Surrogate-model predictions

Task: estimate the ML-predicted HSE06 result for a complex of Be on the In site and a F atom occupying an O site in bixbyite In2O3 in Ia-3.
Answer: reaction energy gain for Be_In(0) + F_O(+1) → Be_In–F_O(+1) 0.5 eV

Q: What does ML-estimated HSE06 give for P on Sb's site next to interstitial O in zinc-blende GaSb?
A: The fixed-charge binding energy for P_Sb(0) + O_i(0) → P_Sb–O_i(0) is 0.52 eV.